Surrogate-model predictions

I4$_{1}$/amd Mo$_{2}$N(101)/P$\bar{6}$2m Pt$_{2}$Ge(11$\bar{2}$1)
functional: ML-estimated r2SCAN+rVV10
separation work: 4.57 J/m^2